Q: What does ML-r2SCAN with HSE06 band edges give for Yb3Ge5 on ZnO(000-1) (remark: this method failed a lab check)?
A: The Schottky barrier height for electrons is 0.04 eV.

Q: What does ML-r2SCAN with HSE06 band edges give for YB12 on AlP(001) (remark: this method failed a lab check)?
A: The Schottky barrier height for electrons is 0.47 eV.

Task: estimate the ML-r2SCAN with HSE06 band edges result for the HfNi2Si2/GaAs(001) contact (remark: this method failed a lab check).
Answer: Schottky barrier height for electrons 0.71 eV

Task: estimate the ML-r2SCAN with HSE06 band edges result for the CoSn2/α-Ga2O3(0001) contact (remark: this method failed a lab check).
Answer: Schottky barrier height for electrons 1.42 eV

Q: What does ML-r2SCAN with HSE06 band edges give for the ScAs/AlAs(001) contact (remark: this method failed a lab check)?
A: The Schottky barrier height for electrons is 1.01 eV.

Q: What does ML-r2SCAN with HSE06 band edges give for the Pd2Ge/AlGaN2(10-10) contact (remark: this method failed a lab check)?
A: The Schottky barrier height for electrons is 2.13 eV.

Task: estimate the ML-r2SCAN with HSE06 band edges result for the NbPt2/AlSb(001) contact (remark: this method failed a lab check).
Answer: Schottky barrier height for electrons 1.03 eV

Q: What does ML-r2SCAN with HSE06 band edges give for CuGa2 on 3C-SiC(001) (remark: this method failed a lab check)?
A: The Schottky barrier height for electrons is 0.46 eV.

Task: estimate the ML-r2SCAN with HSE06 band edges result for the CaAl2/AlSb(001) contact (remark: this method failed a lab check).
Answer: Schottky barrier height for electrons 0.65 eV

Q: What does ML-r2SCAN with HSE06 band edges give for the Re3B/GaN(000-1) contact (remark: this method failed a lab check)?
A: The Schottky barrier height for electrons is 0.60 eV.

Q: What does ML-r2SCAN with HSE06 band edges give for Ru2Si on ZnO(10-10) (remark: this method failed a lab check)?
A: The Schottky barrier height for electrons is -0.12 eV.

Q: What does ML-r2SCAN with HSE06 band edges give for the GdSi/GaN(0001) contact (remark: this method failed a lab check; 4f levels left out)?
A: The Schottky barrier height for electrons is 0.49 eV.

Task: estimate the ML-r2SCAN with HSE06 band edges result for the HfMo2/Ge(110) contact (remark: this method failed a lab check).
Answer: Schottky barrier height for electrons 0.49 eV

Task: estimate the ML-r2SCAN with HSE06 band edges result for the Zr3In/CdTe(110) contact (remark: this method failed a lab check).
Answer: Schottky barrier height for electrons -0.04 eV

Q: What does ML-r2SCAN with HSE06 band edges give for the Be4B/Si(111) contact, with interfacial S (remark: this method failed a lab check)?
A: The Schottky barrier height for electrons is 0.35 eV.

Q: What does ML-r2SCAN with HSE06 band edges give for TiOs on InGaP2(001) (remark: this method failed a lab check)?
A: The Schottky barrier height for electrons is 0.69 eV.

Task: estimate the ML-r2SCAN with HSE06 band edges result for the HfH2/4H-SiC(000-1) contact (remark: this method failed a lab check).
Answer: Schottky barrier height for electrons 1.70 eV

Task: estimate the ML-r2SCAN with HSE06 band edges result for the ScRu/AlGaN2(000-1) contact (remark: this method failed a lab check).
Answer: Schottky barrier height for electrons 1.61 eV

Q: What does ML-r2SCAN with HSE06 band edges give for the BeCu/AlGaN2(000-1) contact (remark: this method failed a lab check)?
A: The Schottky barrier height for electrons is 2.03 eV.

Task: estimate the ML-r2SCAN with HSE06 band edges result for TiGa3 on O-terminated diamond(110) (remark: this method failed a lab check).
Answer: Schottky barrier height for electrons 3.24 eV

Task: estimate the ML-r2SCAN with HSE06 band edges result for Rh2Ge on N-terminated diamond(001) (remark: this method failed a lab check).
Answer: Schottky barrier height for electrons 3.24 eV

Task: estimate the ML-r2SCAN with HSE06 band edges result for LaSn3 on AlAs(001) (remark: this method failed a lab check).
Answer: Schottky barrier height for electrons 0.66 eV

Q: What does ML-r2SCAN with HSE06 band edges give for the VPt/Si(001) contact (remark: this method failed a lab check)?
A: The Schottky barrier height for electrons is 0.62 eV.

Task: estimate the ML-r2SCAN with HSE06 band edges result for NbIr3 on N-terminated diamond(110) (remark: this method failed a lab check).
Answer: Schottky barrier height for electrons 2.70 eV